formula & theory & remark & threshold shift [V] \\
\hline
(Sc,Sr)O$_{x}$-inserted amorphous SiO$_{2}$/HfO$_{2}$ (inserted cations: 75% Sc, 25% Sr) & ML-DFT-r2SCAN & a learned potential made the glass; this method failed a lab check; the HfO2 is largely crystalline & -0.45 \\
(Dy,Ra)O$_{x}$-inserted amorphous SiO$_{2}$/HfO$_{2}$ (inserted cations: 50% Dy, 50% Ra) & ML-DFT-r2SCAN & a learned potential made the glass; this method failed a lab check; the HfO2 is largely crystalline & -0.77 \\
amorphous SiO2/HfO2 with an oxide layer of 50% Li and 50% Th & ML-DFT-r2SCAN & a learned potential made the glass; this method failed a lab check; the HfO2 is largely crystalline & -0.70 \\
(Mg,Th)O$_{x}$-inserted amorphous SiO$_{2}$/HfO$_{2}$ (inserted cations: 50% Mg, 50% Th) & ML-DFT-r2SCAN & a learned potential made the glass; this method failed a lab check; the HfO2 is largely crystalline & -0.34 \\
(In,Ga)O$_{x}$-inserted amorphous SiO$_{2}$/HfO$_{2}$ (inserted cations: 75% In, 25% Ga) & ML-DFT-r2SCAN & a learned potential made the glass; this method failed a lab check; the HfO2 is largely crystalline & -0.11 \\
amorphous SiO2/HfO2 with an oxide layer of 75% Ac and 25% P & ML-DFT-r2SCAN & a learned potential made the glass; this method failed a lab check; the HfO2 is largely crystalline & -0.56 \\
(Na,Ti)O$_{x}$-inserted amorphous SiO$_{2}$/HfO$_{2}$ (inserted cations: 75% Na, 25% Ti) & ML-DFT-r2SCAN & a learned potential made the glass; this method failed a lab check; the HfO2 is largely crystalline & -1.33 \\
(Ba,Sc)O$_{x}$-inserted amorphous SiO$_{2}$/HfO$_{2}$ (inserted cations: 50% Ba, 50% Sc) & ML-DFT-r2SCAN & a learned potential made the glass; this method failed a lab check; the HfO2 is largely crystalline & -0.87 \\
(Nb,Ge)O$_{x}$-inserted amorphous SiO$_{2}$/HfO$_{2}$ (inserted cations: 75% Nb, 25% Ge) & ML-DFT-r2SCAN & a learned potential made the glass; this method failed a lab check; the HfO2 is largely crystalline & -0.19 \\
amorphous SiO$_{2}$/HfO$_{2}$ with a mixed-oxide dipole layer (50% Ti, 50% In, 3.6×10¹⁴ cations/cm²) & ML-DFT-r2SCAN & a learned potential made the glass; this method failed a lab check; the HfO2 is largely crystalline & -0.09 \\
amorphous SiO$_{2}$/HfO$_{2}$ with a dipole layer of Mo oxide (3.6×10¹⁴ cations/cm²) & ML-DFT-r2SCAN & a learned potential made the glass; this method failed a lab check; the HfO2 is largely crystalline & -0.25 \\
(Ti,Mg)O$_{x}$-inserted amorphous SiO$_{2}$/HfO$_{2}$ (inserted cations: 75% Ti, 25% Mg) & ML-DFT-r2SCAN & a learned potential made the glass; this method failed a lab check; the HfO2 is largely crystalline & -0.13 \\
amorphous SiO2/HfO2 with an oxide layer of 75% Na and 25% Ge & ML-DFT-r2SCAN & a learned potential made the glass; this method failed a lab check; the HfO2 is largely crystalline & -1.22 \\
amorphous SiO2/HfO2 with an oxide layer of 75% Nb and 25% Eu & ML-DFT-r2SCAN & a learned potential made the glass; this method failed a lab check; the HfO2 is largely crystalline & -0.21 \\
(Lu,Tl)O$_{x}$-inserted amorphous SiO$_{2}$/HfO$_{2}$ (inserted cations: 50% Lu, 50% Tl) & ML-DFT-r2SCAN & a learned potential made the glass; this method failed a lab check; the HfO2 is largely crystalline & -0.74 \\
(Nb,In)O$_{x}$-inserted amorphous SiO$_{2}$/HfO$_{2}$ (inserted cations: 75% Nb, 25% In) & ML-DFT-r2SCAN & a learned potential made the glass; this method failed a lab check; the HfO2 is largely crystalline & -0.18 \\